Estimates from a network trained on simulations

Sc4AuInAg2 [R-3m] / ML-r2SCAN / absorption cross section per unit volume of a small sphere in water from 700 to 1350 nm 10.1 μm²/μm³
GaAg2Sb [I4/mmm] / ML-r2SCAN / absorption cross section per unit volume of a small sphere in water from 700 to 1350 nm 2.86 μm²/μm³
Cu<sub>2</sub>NbAsC [Cmcm, #63] / ML-r2SCAN / absorption cross section per unit volume of a small sphere in water from 700 to 1350 nm 4.46 μm²/μm³
NiSmH<sub>4</sub> [Cmcm, #63] / ML-r2SCAN / absorption cross section per unit volume of a small sphere in water from 700 to 1350 nm 14.8 μm²/μm³
Au<sub>5</sub>Pd<sub>4</sub>ZnTaSr<sub>5</sub> [I4/mcm, #140] / ML-r2SCAN / absorption cross section per unit volume of a small sphere in water from 700 to 1350 nm 6.96 μm²/μm³
NbZrSi<sub>2</sub>Sb<sub>2</sub> [P4mm, #99] / ML-r2SCAN / absorption cross section per unit volume of a small sphere in water from 700 to 1350 nm 3.91 μm²/μm³
YPd9Zn2 [P4/mmm] / ML-r2SCAN / absorption cross section per unit volume of a small sphere in water from 700 to 1350 nm 5.93 μm²/μm³
ordered Zr<sub>3.5</sub>Ti<sub>0.5</sub>N<sub>3</sub> [Pm, #6] / ML-r2SCAN / absorption cross section per unit volume of a small sphere in water from 700 to 1350 nm 5.35 μm²/μm³
Ga<sub>3</sub>ScLa<sub>4</sub>O<sub>3</sub> [P2<sub>1</sub>/m, #11] / ML-r2SCAN / absorption cross section per unit volume of a small sphere in water from 700 to 1350 nm 5.80 μm²/μm³
V<sub>5</sub>Al<sub>8</sub>Nb<sub>5</sub>Mn<sub>14</sub> [R3m, #160] / ML-r2SCAN / absorption cross section per unit volume of a small sphere in water from 700 to 1350 nm 4.12 μm²/μm³
Ga<sub>2</sub>AuCa<sub>2</sub> [C2/m, #12] / ML-r2SCAN / absorption cross section per unit volume of a small sphere in water from 700 to 1350 nm 6.15 μm²/μm³
Sr2Cu3AuSn4 [P2/c] / ML-r2SCAN / absorption cross section per unit volume of a small sphere in water from 700 to 1350 nm 5.52 μm²/μm³
Pt<sub>13</sub>Co<sub>7</sub> [P-3m1, #164] / ML-r2SCAN / absorption cross section per unit volume of a small sphere in water from 700 to 1350 nm 2.69 μm²/μm³
V<sub>3</sub>TaTi<sub>2</sub>C<sub>4</sub> [R-3m, #166] / ML-r2SCAN / absorption cross section per unit volume of a small sphere in water from 700 to 1350 nm 4.86 μm²/μm³
Rh2CuPd3 [Cmmm] / ML-r2SCAN / absorption cross section per unit volume of a small sphere in water from 700 to 1350 nm 2.19 μm²/μm³
Sn<sub>2</sub>Sc<sub>8</sub>O<sub>3</sub> [I4/mmm, #139] / ML-r2SCAN / absorption cross section per unit volume of a small sphere in water from 700 to 1350 nm 8.52 μm²/μm³